Estimates from a network trained on simulations for possibly hypothetical materials

AgRbSe4 (space group P2_12_12_1, #19), phosphorus at the selenium position, optimal growth conditions for forming the defect by ML-r2SCAN+rVV10 with HSE06 band edges (remark: further charges may be stable) => formation energy for EF in the middle of the band gap 1.44 eV
amorphous AlBaGeCaON (26.9 at.% Al, 9.7 at.% Ba, 6.2 at.% Ge, 1.3 at.% Ca, 40.2 at.% O and 15.7 at.% N) by ML-r2SCAN+rVV10 (remark: a learned potential made the glass) => ΔEf -2.48 eV per atom
Tl(0001)/β-YF3-type YF3(111) stack by ML-r2SCAN+rVV10 with HSE06 band edges => Schottky barrier height for electrons 3.65 eV
amorphous silicon yttrium aluminum oxide (Y/(Si+Y+Al) = 0.19, Al/(Si+Y+Al) = 0.08) by ML-r2SCAN meta-GGA (remark: a learned potential made the glass) => formation energy E_f -3.09 eV per atom